Estimates, from a fitted model

For each compound: ML-estimated Vickers hardness [gigapascals]; ML-estimated temperature of fusion [K]
TiLa<sub>2</sub>: 0.9, 1100
SrErAgS3: 2.3, 1600
EuBi2Zn2: 1.8, 1100
YbCd<sub>2</sub>P<sub>2</sub>: 3.9, 1300
ordered Ba<sub>1.5</sub>Sr<sub>0.5</sub>Si: 1.6, 1300
Tl<sub>2</sub>Mo<sub>6</sub>S<sub>6</sub>: 2.5, 1300
TiGe<sub>1.9</sub>Al<sub>0.1</sub>: 6.1, 1400
Pt<sub>0.9</sub>Pd<sub>0.1</sub>Sb<sub>0.57</sub>Bi<sub>1.35</sub>: 4.9, 1100